Surrogate-model predictions

Within ML-predicted r²SCAN+rVV10, a PtSe2 (0001)/TmIn3 (100) stack is found to have an ideal work of separation (W_sep) of 1.29 J/m².
a LaCu2 (10-11)/BaNbO3 (100) stack was studied in ML-predicted r²SCAN+rVV10, where its ideal work of separation (W_sep) equals 1.99 J/m².
Within ML-predicted r²SCAN+rVV10, a Pt6Si5 (001)/ThSiO4 (110) stack (remark: this method failed a lab check: work of separation) is found to have an ideal work of separation (W_sep) of 1.31 J/m².
Within ML-predicted r²SCAN+rVV10, Hf (0001)/N-ended Ti3AlN (111) (remark: this method has passed no lab check, and failed one on pairs that react) is found to have a separation work of 4.19 J/m².
an Os (10-11)/LuNbO4 (22-1) stack was studied in ML-predicted r²SCAN+rVV10 (remark: this method failed a lab check: work of separation), where its ideal work of separation (W_sep) equals 1.81 J/m².
P-6m2 WC(10-10) on Cmcm InPO4(112) was studied in ML-predicted r²SCAN+rVV10 (remark: this method failed a lab check: work of separation), where its ideal work of separation (W_sep) equals 1.23 J/m².
Within ML-predicted r²SCAN+rVV10, a Zr5Al3C (10-10)/ScAl3C3 (0001) stack (remark: this method failed a lab check: work of separation) is found to have an ideal work of separation (W_sep) of 2.08 J/m².
Within ML-predicted r²SCAN+rVV10, a Rb2PtC2 (10-10)/HfSe3 (001) stack is found to have an ideal work of separation (W_sep) of 0.37 J/m².
Within ML-predicted r²SCAN+rVV10, a LaCuOS (102)/tetragonal BaTiO3 (100) stack is found to have an ideal work of separation (W_sep) of 1.58 J/m².
Within ML-predicted r²SCAN+rVV10, a Na2Te (111)/ZnSiO3 (100) stack is found to have an ideal work of separation (W_sep) of 1.5 J/m².
a Li (110)/Nb5Si3 (101) stack was studied in ML-predicted r²SCAN+rVV10, where its ideal work of separation (W_sep) equals 1.99 J/m².
a ScRh3 (111)/NbBO4 (100) stack was studied in ML-predicted r²SCAN+rVV10 (remark: this method failed a lab check: work of separation), where its ideal work of separation (W_sep) equals 1.79 J/m².
Within ML-predicted r²SCAN+rVV10, an Ag2F (10-10)/Sb2TeSe2 (0001) stack (remark: this method failed a lab check: work of separation) is found to have an ideal work of separation (W_sep) of 0.61 J/m².
a Ni3S2 (01-12)/WN (0001) stack was studied in ML-predicted r²SCAN+rVV10, where its ideal work of separation (W_sep) equals 3.79 J/m².
a hexagonal NbN (10-10)/PrMg2 (111) stack was studied in ML-predicted r²SCAN+rVV10, where its ideal work of separation (W_sep) equals 2.63 J/m².
P21/m Pt6Si5(001) on Pm-3m AuZn(110) was studied in ML-predicted r²SCAN+rVV10, where its ideal work of separation (W_sep) equals 2.63 J/m².
Within ML-predicted r²SCAN+rVV10, a Cu2ZnSiS4 (010)/Pr2O2Se (0001) stack is found to have an ideal work of separation (W_sep) of 0.58 J/m².
a Si (111)/Ar (111) stack was studied in ML-predicted r²SCAN+rVV10, where its ideal work of separation (W_sep) equals 0.18 J/m².
a Mg2Sn (110)/Ba2HfS4 (001) stack was studied in ML-predicted r²SCAN+rVV10, where its ideal work of separation (W_sep) equals 0.63 J/m².
Within ML-predicted r²SCAN+rVV10, a K3P (10-10)/VFeSb (110) stack is found to have an ideal work of separation (W_sep) of 1.02 J/m².
Within ML-predicted r²SCAN+rVV10, a Ta2N (10-10)/rhombohedral Al2O3 (01-12) stack (remark: this method failed a lab check: work of separation) is found to have an ideal work of separation (W_sep) of 2.8 J/m².
Within ML-predicted r²SCAN+rVV10, R-3m Pt2Te3(0001) on R-3c PrAlO3(0001) (remark: this method failed a lab check: work of separation) is found to have an ideal work of separation (W_sep) of 0.41 J/m².
a Ti2AlC (0001)/Ca3V2O8 (201) stack was studied in ML-predicted r²SCAN+rVV10 (remark: this method failed a lab check: work of separation), where its ideal work of separation (W_sep) equals 2.64 J/m².
P63/mmc AuSn(0001) on Pm-3m PrHg(110) was studied in ML-predicted r²SCAN+rVV10, where its ideal work of separation (W_sep) equals 2.2 J/m².
Within ML-predicted r²SCAN+rVV10, a TbHg (100)/TmMg (100) stack is found to have an ideal work of separation (W_sep) of 2.98 J/m².
a TaMoN (001)/Fe3Al (100) stack was studied in ML-predicted r²SCAN+rVV10, where its ideal work of separation (W_sep) equals 2.61 J/m².
Within ML-predicted r²SCAN+rVV10, an In (101)/Cu2O (111) stack (remark: this method failed a lab check: work of separation) is found to have an ideal work of separation (W_sep) of 1.39 J/m².
Within ML-predicted r²SCAN+rVV10, a Co2Si (001)/GaF3 (10-14) stack (remark: this method failed a lab check: work of separation) is found to have an ideal work of separation (W_sep) of 1.1 J/m².
P63/mmc PtSn(10-11) on Pnma SrZnO2(100) was studied in ML-predicted r²SCAN+rVV10 (remark: this method failed a lab check: work of separation), where its ideal work of separation (W_sep) equals 1.09 J/m².
Within ML-predicted r²SCAN+rVV10, Ce (111)/MoSi2 (101) (remark: this method has passed no lab check, and failed one on pairs that react) is found to have a separation work of 3.28 J/m².
Within ML-predicted r²SCAN+rVV10, Fm-3m MgS(100) on F-43m CuCl(110) is found to have an ideal work of separation (W_sep) of 0.52 J/m².
Within ML-predicted r²SCAN+rVV10, a Hf3Si2 (110)/InAs (110) stack (remark: this method failed a lab check: work of separation) is found to have an ideal work of separation (W_sep) of 2.62 J/m².